These notes report only estimates from a machine-learned model of what the named methods would give, not calculations or measurements. Some random noise has been added.

For the binding energy of the 1NN complex of substitutional Sr on the Al site with the C_i defect in θ-Al2O3 (remark: all defects neutral), ML-HSE06 yields 2.9 eV.
Q: What is the ML-r2SCAN segregation energy for a substitutional Ge atom at the interface of LaSn3 on Si(001) (remark: an idealized interface)? A: -0.3 eV.
Property: work of separation (relaxed, with the impurity staying on whichever surface gives the lower energy); system: Ag(111) bonded to Ru-ended caesium chloride-type RuSi(111) with 1.4e15 C atoms per square centimetre in between (remark: not checked against measurements); ML-r2SCAN value: 1.05 J/m².
The short answer is that the ML-r2SCAN best-site segregation energy (interface minus semiconductor interior) for S on the Si sublattice at the plane of contact between ScGe and Si(110) (remark: an idealized interface) is -3.3 eV.
The interface segregation energy (lowest-energy interface site minus semiconductor bulk site) that ML-r2SCAN assigns to a single Li interstitial at the plane of contact between amorphous Hf2La2O7 and Si(001) (remark: an idealized interface; a learned potential made the glass) is -2.3 eV.
The defect binding energy (pair and separate parts all uncharged, positive means bound) for B at an interstitial site adjacent to Cu at an interstitial site in rutile TiO2, according to ML-HSE06, is -0.8 eV.
[ML-HSE06] The pair binding energy (energy of the isolated neutral defects minus that of the neutral pair) for Sn on the Si sublattice adjacent to a single Nb interstitial in SiGe (F-43m) is -0.06 eV.
Checked the ML-HSE06 pair binding energy (neutral charge states, negative if unbound) for O substituting for Te and the Ni_i defect on neighbouring sites in zinc-blende ZnTe and got 0.82 eV.
If you need the total binding energy for the vacancy-centred Sn2V cluster in silicon (remark: all defects neutral), ML-HSE06 gives 2.2 eV.
In the case of an interstitial Pt atom bound to a monovacancy with three B substituted in its first shell in Si, the interstitial binding energy (relative to the existing neutral cluster and a distant neutral interstitial, positive if bound) from ML-HSE06 is 4.2 eV.
For one Bi atom in place of a host Si atom at the plane of contact between Pt3In and Si(110) (remark: an idealized interface), ML-r2SCAN gives the segregation energy (minimum dopant energy over interface sites minus its energy within the semiconductor) as -1.16 eV.
When Ir(001) deposited over S at a dose of 5.1e14 cm^-2 on zircon-type ZrSiO4(100) (remark: this method failed a lab check: a work of adhesion's change between two substrates) is treated with ML-r2SCAN+rVV10, the relaxed film-substrate work of separation is about 0.52 J/m2.
